Machine-learning estimates for materials that may not exist.

With ML-r2SCAN+rVV10 with HSE06 band edges, we obtain for GaP(110) grown on YInO₃(10-10) a valence band offset E_v(GaP) − E_v(YInO₃) of 2.36 eV. Calculations on Bi₂O₂Se(103) grown on tetragonal PbTiO₃(100) with ML-r2SCAN+rVV10 with HSE06 band edges yield a valence band offset E_v(Bi₂O₂Se) − E_v(PbTiO₃) of 0.66 eV. With ML-r2SCAN+rVV10 with HSE06 band edges, we obtain for Cu₂WS₄(001) grown on trigonal La₂O₃(0001) a valence band offset E_v(Cu₂WS₄) − E_v(La₂O₃) of -0.18 eV. With ML-r2SCAN+rVV10 with HSE06 band edges, we obtain for LaOS(201) grown on BaSrTi₂O₆(110) [perovskite (100)], fit 2 a valence band offset E_v(LaOS) − E_v(BaSrTi₂O₆) of 2.41 eV. With ML-r2SCAN+rVV10 with HSE06 band edges, we obtain for ScN(100) grown on CuAlTe₂(001) a valence band offset E_v(ScN) − E_v(CuAlTe₂) of 0.74 eV. Calculations on Lu₂WO₆(100) grown on Ag₂SeO₄(011) with ML-r2SCAN+rVV10 with HSE06 band edges yield a valence band offset E_v(Lu₂WO₆) − E_v(Ag₂SeO₄) of -0.83 eV. With ML-r2SCAN+rVV10 with HSE06 band edges, we obtain for Bi₂Te₂S(0001) grown on PrN(100) (remark: 4f levels left out) a valence band offset E_v(Bi₂Te₂S) − E_v(PrN) of -0.74 eV. Calculations on Rb₂S₅(001) grown on Sc₂Te₃(001) with ML-r2SCAN+rVV10 with HSE06 band edges yield a valence band offset E_v(Rb₂S₅) − E_v(Sc₂Te₃) of -1.50 eV. With ML-r2SCAN+rVV10 with HSE06 band edges, we obtain for SrHfO₃(001) grown on Zr₃GeO₈(101) a valence band offset E_v(SrHfO₃) − E_v(Zr₃GeO₈) of 0.09 eV. Calculations on CuAlTe₂(110) grown on Tm₂O₂S(0001) with ML-r2SCAN+rVV10 with HSE06 band edges (remark: 4f levels left out) yield a valence band offset E_v(CuAlTe₂) − E_v(Tm₂O₂S) of 1.85 eV. Calculations on As₂Te₃(100) grown on ZnGa₂S₄(100) with ML-r2SCAN+rVV10 with HSE06 band edges yield a valence band offset E_v(As₂Te₃) − E_v(ZnGa₂S₄) of 2.62 eV. With ML-r2SCAN+rVV10 with HSE06 band edges, we obtain for SrAgP(0001) grown on CaO(100), fit 2 a valence band offset E_v(SrAgP) − E_v(CaO) of 3.74 eV. Calculations on BaZrO₃(100) grown on rhombohedral Al₂O₃(0001) with ML-r2SCAN+rVV10 with HSE06 band edges yield a valence band offset E_v(BaZrO₃) − E_v(Al₂O₃) of 0.86 eV. Calculations on Ar(111) grown on MgBr₂(0001) with ML-r2SCAN+rVV10 with HSE06 band edges yield a valence band offset E_v(Ar) − E_v(MgBr₂) of -3.10 eV. With ML-r2SCAN+rVV10 with HSE06 band edges, we obtain for ZrS₃(001) grown on Sr₄P₂O(001) a valence band offset E_v(ZrS₃) − E_v(Sr₄P₂O) of -1.28 eV. Calculations on La₂Zr₂O₇(110) grown on Ga₂AsP(112) [zincblende (110)] with ML-r2SCAN+rVV10 with HSE06 band edges yield a valence band offset E_v(La₂Zr₂O₇) − E_v(Ga₂AsP) of -2.95 eV. With ML-r2SCAN+rVV10 with HSE06 band edges, we obtain for SrSiO₃(10-1) grown on HgI₂(001) a valence band offset E_v(SrSiO₃) − E_v(HgI₂) of -1.87 eV. Calculations on BaSi₂O₅(100) grown on Cu₂O(111) with ML-r2SCAN+rVV10 with HSE06 band edges yield a valence band offset E_v(BaSi₂O₅) − E_v(Cu₂O) of -2.94 eV. Calculations on BP(100) grown on hexagonal MoTe₂(0001), fit 2 with ML-r2SCAN+rVV10 with HSE06 band edges yield a valence band offset E_v(BP) − E_v(MoTe₂) of -0.28 eV. With ML-r2SCAN+rVV10 with HSE06 band edges, we obtain for RbNdS₂(10-14) grown on NaInS₂(10-14) (remark: 4f levels left out) a valence band offset E_v(RbNdS₂) − E_v(NaInS₂) of 0.23 eV. With ML-r2SCAN+rVV10 with HSE06 band edges, we obtain for KTaO₃(110) grown on Ge(100), fit 2 a valence band offset E_v(KTaO₃) − E_v(Ge) of -3.83 eV. Calculations on HgCdTe₂(001) [zincblende (100)] grown on orthorhombic CaSnO₃(010) with ML-r2SCAN+rVV10 with HSE06 band edges yield a valence band offset E_v(HgCdTe₂) − E_v(CaSnO₃) of 2.37 eV. Calculations on NaScO₂(0001) grown on InGaO₃(0001) with ML-r2SCAN+rVV10 with HSE06 band edges yield a valence band offset E_v(NaScO₂) − E_v(InGaO₃) of 2.74 eV. With ML-r2SCAN+rVV10 with HSE06 band edges, we obtain for Ca₃VN₃(010) grown on Se(10-10), fit 2 a valence band offset E_v(Ca₃VN₃) − E_v(Se) of 0.11 eV.